* monoclinic Sn7N4O11 in C2/c, monoclinic: ML-r²SCAN+rVV10 (remark: without LO-TO splitting) highest optical phonon frequency at Γ 1759 1/cm
* orthorhombic ScSn3 in Cmcm, orthorhombic: ML-DFT (r2SCAN) (remark: without LO-TO splitting) highest optical phonon frequency at Γ 206 1/cm
* Sr2Ag2ZnO2Te2 in I4/mmm: ML-DFT (r2SCAN) (remark: without LO-TO splitting) highest optical phonon frequency at Γ 448 1/cm
* monoclinic Pm4Zn2Te2O13 in P21, monoclinic: ML-r²SCAN+U (remark: without LO-TO splitting) highest optical phonon frequency at Γ 700 1/cm
* orthorhombic NaMgVO4 in Pnma, orthorhombic: ML-DFT (r2SCAN) (remark: without LO-TO splitting) highest optical phonon frequency at Γ 940 1/cm
* rhombohedral MnHoO2 in R-3m, rhombohedral: ML-r²SCANh (remark: without LO-TO splitting) highest optical phonon frequency at Γ 556 1/cm
* monoclinic AsPO4 in P21/m, monoclinic: ML-PBE0 (remark: without LO-TO splitting) highest optical phonon frequency at Γ 1220 1/cm
* monoclinic C12H12N4 in P21/c, monoclinic: ML-r²SCAN+rVV10 (remark: without LO-TO splitting) highest optical phonon frequency at Γ 3355 1/cm
* Zn3FeO4 in Cm: ML-r²SCAN+U (remark: without LO-TO splitting) highest optical phonon frequency at Γ 563 1/cm
* trigonal Fe2Al2S5 in P-3m1, trigonal: ML-r²SCAN+rVV10 (remark: without LO-TO splitting) highest optical phonon frequency at Γ 529 1/cm
* monoclinic Ga8Nb7SbO32 in Cm, monoclinic: ML-DFT (r2SCAN) (remark: without LO-TO splitting) highest optical phonon frequency at Γ 930 1/cm
* monoclinic Ca4In6CuAgO16 in P21, monoclinic: ML-PBEsol+U (remark: without LO-TO splitting) highest optical phonon frequency at Γ 623 1/cm
* triclinic AlFeSO2 in P-1, triclinic: ML-r²SCAN+U (remark: without LO-TO splitting) highest optical phonon frequency at Γ 702 1/cm
* orthorhombic Cs3Li2PaTiSe7 in Pbcn, orthorhombic: ML-r²SCAN+rVV10 (remark: without LO-TO splitting) highest optical phonon frequency at Γ 400 1/cm
* orthorhombic RbAgTe in Pnma, orthorhombic: ML-r²SCAN+rVV10 (remark: without LO-TO splitting) highest optical phonon frequency at Γ 150 1/cm
* tetragonal Li4OBr2 in I4/mmm, tetragonal: ML-DFT (r2SCAN) (remark: without LO-TO splitting) highest optical phonon frequency at Γ 554 1/cm